Estimated by a model fitted to DFT

formula, case, method, stabilization energy of the pair in As_Hf(+1) + Fe_Hf(0) → As_Hf–Fe_Hf(+1) [eV]
polar orthorhombic HfO2, complex of substitutional arsenic on the hafnium sublattice and iron substituting for hafnium, ML-HSE06, 0.27